{"compound": "a-Ge–As–Se (7 at.% Ge, 32 at.% As and 61 at.% Se)", "method": "ML-r2SCAN", "remark": "a learned potential made the glass", "static dielectric constant": 10.1}
{"compound": "monolayer ZrSe2 on Co(10-10)", "method": "ML-r2SCAN+rVV10", "unrelaxed work of separation [J/m²]": 1.30}
{"compound": "junction between AlAs₀.₈₁₂₅P₀.₁₈₇₅ and Al₀.₆₈₇₅Ga₀.₃₁₂₅As, coherently strained to (001)-oriented InP", "method": "ML-HSE06 with spin–orbit coupling", "remark": "this method failed a lab check", "hole barrier from the first layer into the second [eV]": -0.21}
{"compound": "La₄OsSi₅O₁₈", "space_group": "P1", "method": "ML-HSE06", "predicted band gap [eV]": 2.57}
{"compound": "Ra₁₈ZnTi₈O₃₆", "space_group": "R3", "method": "ML-r2SCAN", "static permittivity": 27.7}
{"compound": "film of trigonal ZrS₂(0001) on 6H SiC(10-10)", "method": "ML-r2SCAN+rVV10 with HSE06 band edges", "valence offset (film less substrate) [eV]": 0.34}
{"compound": "Nb₃Cu₄Si₄", "space_group": "Immm", "system": "(121)-oriented surface", "method": "ML-RPBE", "adsorption energy of CO by RPBE [eV]": -1.20}
{"compound": "amorphous SiO2/HfO2 with an oxide layer of 50% Te and 50% Zr", "method": "ML-r2SCAN", "remark": "a learned potential made the glass; this method failed a lab check; the HfO2 is largely crystalline", "threshold shift [V]": -0.512}